Surrogate-model predictions

tetragonal ZnCN₂(110) covered by orthorhombic NiSi(011) by ML-r2SCAN+rVV10 (remark: this method failed a lab check: work of separation) => W_sep 1.1 J m⁻²
tetragonal BiOF(001) covered by tetragonal BaCu₂O₂(001) by ML-r2SCAN+rVV10 => W_sep 0.71 J m⁻²